Estimated by a model fitted to DFT

crystal; functional; interfacial work of separation [J m⁻²]
Hf₅Si₃(101̄0) grown on TiGa₃(001); ML-predicted r²SCAN+rVV10; 3.67